BaCuScO3 [Cmcm], (130) surface by ML-r2SCAN -> valence band maximum below the vacuum level 3.4 eV